README: all listed values are machine-learned estimates of what the stated method would give and should not be cited as calculations or measurements. Some random noise has been added.

The binding energy (neutral defects, energy cost of separating the pair) that estimated DFT-HSE06 assigns to the F-Na pair (F<sub>Ge</sub>–Na<sub>Si</sub>) in zincblende SiGe (an ordered alloy) is about 3.57 eV.
In estimated r²SCAN+rVV10, the work of adhesion (energy per area to part the interface into relaxed surfaces, leaving the impurity where the energy is lower) associated with a layer of Au (111) on a substrate of YVO<sub>4</sub> (100) with F at 6.7 atoms per nm² sandwiched between them (remark: this method failed a lab check: a work of adhesion's change between two substrates) is 1.38 J/m².
Using estimated DFT-HSE06, we find that the pair binding energy (neutral pair from neutral constituents, > 0 is attractive) for a chlorine–fluorine defect pair (Cl_O–Fᵢ) in ceria (CeO₂) is 2.2 eV.
The estimated DFT-HSE06 prediction for the binding energy (> 0 is attractive) for neutral pair from neutral constituents of the complex formed by a Pt atom occupying a Ge lattice site and an interstitial Pd atom in zincblende Si0.5Ge0.5 (ordered mixed crystal) is 1.1 eV.
Estimated r²SCAN+rVV10 work of separation after relaxation for the NiAl (110)/Ta<sub>2</sub>C (01-12) interface with Ti at a coverage of 1/2 ML (remark: this method has passed no lab check, and failed one on pairs that react): about 3.60 J/m².
We report the estimated DFT-r2SCAN work of separation (relaxed, with the impurity staying on whichever surface gives the lower energy) for the NiAl (110)/ReB<sub>2</sub> (10-10) junction incorporating a sheet density of 1.0e15 S atoms per cm² (remark: not checked against measurements) as about 0.2 J/m².
For a substitutional C atom placed at the Zr<sub>5</sub>Ge<sub>3</sub>-on-SiGe (110) interface (remark: an idealized interface), the bulk-to-interface transfer energy (dopant energy at the best interface site minus that in the semiconductor) at the estimated DFT-r2SCAN level of theory is -1.79 eV.
The short answer is that the estimated DFT-HSE06 binding energy of the added interstitial for interstitial Zr held at a cluster of one C substituted next to a vacancy in diamond-cubic Ge (Fd-3m) (remark: all defects neutral) is 4.5 eV.
Here the interface segregation energy (referenced to the dopant inside the semiconductor, negative if the best interface site attracts it) for an interface between amorphous Zn<sub>0.7</sub>Zr<sub>0.3</sub>O<sub>1.3</sub> and Si (100) containing a single Cr interstitial (remark: an idealized interface; a learned potential made the glass) is given by estimated DFT-r2SCAN as 0.1 eV.
